These calculated values have been blurred a little, so none is exact.

Approximate DFT-HSE06 puts the segregation energy relative to bulk germanium for Si<sub>0.5</sub>Ge<sub>0.5</sub> on Ge(001) with a substitutional Mg impurity (Ge or Si site) at the interface (sheet concentration of 1.55×10¹⁴ atoms/cm²) (remark: the alloy is an ordered stand-in) at about -0.04 eV.
Entry for the Si<sub>0.5</sub>Ge<sub>0.5</sub>/Si(001) heterojunction with Tl on an interfacial Ge or Si site (sheet concentration of 1.69×10¹⁴ atoms/cm²) (remark: the alloy is an ordered stand-in): approximate DFT-HSE06 segregation energy relative to bulk silicon = about -0.28 eV.
For the dopant energy at the interface relative to that in bulk Si<sub>0.5</sub>Ge<sub>0.5</sub> of the Si<sub>0.5</sub>Ge<sub>0.5</sub>/Si(001) heterojunction with Tl on an interfacial Ge or Si site (sheet concentration of 1.69×10¹⁴ atoms/cm²) (remark: the alloy is an ordered stand-in), approximate DFT-HSE06 yields about 0.09 eV.
Q: What is the approximate DFT-r2SCAN segregation energy relative to bulk silicon for the Si<sub>0.5</sub>Ge<sub>0.5</sub>/Si(001) heterojunction with Ga on an interfacial Ge or Si site (sheet concentration of 0.84×10¹⁴ atoms/cm²) (remark: the alloy is an ordered stand-in)? A: about -0.2 eV.
For a system consisting of H_i at the Ge/Si(110) heterointerface (sheet concentration of 1.59×10¹⁴ atoms/cm²), the approximate DFT-HSE06 segregation energy relative to bulk germanium is -0.03 eV.
In the case of Si incorporated on Al or Ga sites at the AlN/GaN(0001) heterojunction interface (sheet concentration of 2.85×10¹⁴ atoms/cm²), the dopant energy at the interface relative to that in bulk AlN from approximate DFT-HSE06 is -0.5 eV.
Evaluating the dopant energy at the interface relative to that in bulk InP for Ga incorporated on Al or In sites at the In<sub>0.5</sub>Al<sub>0.5</sub>As/InP(001) heterojunction interface (sheet concentration of 0.72×10¹⁴ atoms/cm²) with approximate DFT-r2SCAN gives about 0.02 eV.
For reference, the approximate DFT-HSE06 dopant energy at the interface relative to that in bulk GaN for Se replacing N at the interface between In<sub>0.25</sub>Ga<sub>0.75</sub>N and the GaN(0001) substrate (sheet concentration of 2.85×10¹⁴ atoms/cm²) is -0.44 eV.
Applied to P replacing As at the interface between Al<sub>0.25</sub>Ga<sub>0.75</sub>As and the GaAs(001) substrate (sheet concentration of 1.56×10¹⁴ atoms/cm²), approximate DFT-r2SCAN gives the dopant energy at the interface relative to that in bulk GaAs as -0.07 eV.
If you need the dopant energy at the interface relative to that in bulk Si<sub>0.75</sub>Ge<sub>0.25</sub> for the fluorine interstitial defect at the interface formed by Si<sub>0.75</sub>Ge<sub>0.25</sub> on the (001) face of silicon (sheet concentration of 0.84×10¹⁴ atoms/cm²) (remark: the alloy is an ordered stand-in), approximate DFT-r2SCAN gives -0.02 eV.
Estimated segregation energy relative to bulk silicon for the Si<sub>0.75</sub>Ge<sub>0.25</sub>/Si(110) heterojunction with C on an interfacial Ge or Si site (sheet concentration of 1.19×10¹⁴ atoms/cm²) (remark: the alloy is an ordered stand-in) (approximate DFT-HSE06): about 0.02 eV.
In this work, the dopant energy at the interface relative to that in bulk In<sub>0.5</sub>Ga<sub>0.5</sub>P for As replacing P at the interface between In<sub>0.5</sub>Al<sub>0.5</sub>P and the In<sub>0.5</sub>Ga<sub>0.5</sub>P(001) substrate (sheet concentration of 0.78×10¹⁴ atoms/cm²) at the approximate DFT-r2SCAN level is about 0.03 eV.
